{"formula": "CsKCdSiSe4", "sg": "Pca21", "case": "temperature: 300", "xc": "ML-r²SCAN+rVV10", "mean lattice thermal conductivity with one isotope of each element at 300 K by the Boltzmann equation in r2SCAN [W/(m K)]": 0.39}
{"formula": "Sr2SnAsP", "sg": "P21/m", "xc": "ML-r²SCANh", "remark": "without LO-TO splitting", "top optical phonon [cm⁻¹]": 316}
{"formula": "CaAg2Bi2", "sg": "Cmcm", "case": "(130)-oriented surface", "xc": "ML-r2SCAN", "surface energy [J/m²]": 0.54}
{"formula": "TiW8", "sg": "I4/mmm", "case": "(110) surface", "xc": "ML-RPBE", "adsorption energy of O by RPBE [eV]": -1.85}
{"formula": "orthorhombic Ca3AsN(100)/monoclinic HfSe3(001)", "xc": "ML-r²SCAN+rVV10 with HSE06 band edges", "valence offset (film less substrate) [eV]": 0.43}
{"formula": "BiSe2", "sg": "C2/m", "case": "Br on Se's site", "xc": "ML-r²SCAN+rVV10 with HSE06 band edges", "remark": "further charges may be stable", "transition level above valence band (+1/0) [eV]": 1.06}
{"formula": "MgInSbTe", "sg": "Pca21", "case": "temperature: 300", "xc": "ML-r²SCAN+rVV10", "mean lattice thermal conductivity with one isotope of each element at 300 K by the Boltzmann equation in r2SCAN [W/(m K)]": 6.0}
{"formula": "amorphous Ge11Sb46Se8S35 (at.%)", "xc": "ML-r²SCAN with HSE06's shift", "remark": "a learned potential made the glass; this method failed a lab check", "predicted Tauc gap [eV]": 0.72}